Values estimated by a neural network for possibly hypothetical materials

| Formula | Symmetry | Theory | C44 [GPa] |
|---|---|---|---|
| GaAc<sub>8</sub>Sb<sub>4</sub>S<sub>3</sub> | R-3m | ML-r2SCAN+rVV10 | 50 |
| AgGeNH<sub>2</sub>S<sub>2</sub> | I-42d | ML-r²SCAN | 17 |
| Sr3Sb2P | P-62m | ML-r2SCAN+rVV10 | 24 |
| Cs3PdH5 | P4/mbm | ML-r²SCAN | 7 |
| Rh3InPbSe2 | R-3m | ML-r²SCAN | 50 |
| In<sub>2</sub>Mg<sub>2</sub>Sr<sub>3</sub>Ge<sub>4</sub> | P-3m1 | ML-r²SCAN | 32 |
| CoTiTeO6 | P-31c | ML-r2SCAN+U | 51 |
| AuLa<sub>4</sub>GeO | Cmcm | ML-r²SCAN | 22 |
| Nb2Co | P3m1 | ML-r²SCAN | 52 |
| TaH<sub>4</sub>B<sub>2</sub> | Cmmm | ML-r²SCAN | 38 |
| Sc<sub>4</sub>NiSrO<sub>8</sub> | R3m | ML-r2SCAN+U | 41 |
| Fe<sub>9</sub>Si<sub>12</sub>Ag<sub>8</sub>Ir<sub>3</sub> | Pmmn | ML-r²SCAN | 55 |